Thanks — so TbV4O8 has an ML-estimated θ_D of 596 kelvin, right?